ML-r²SCAN gives a (10-1)-oriented Pt3CTe surface (P21) an E_vac − E_F of 4.7 eV.
ML-r²SCAN gives a (110)-oriented WBa surface (Cmcm) an E_vac − E_F of 2.1 eV.